## Zn2V2O7 (Fddd), O vacancy, in the growth that favours it most
ML-r²SCAN with HSE06 band edges results
remark: further charges may be stable
energy of defect formation with the Fermi level at the gap centre: 0.19 eV

## Ba2CaLa2Ce3O12 (I4_1md, #109)
ML-HSE06 hybrid DFT results
high-frequency dielectric constant ε∞: 4.19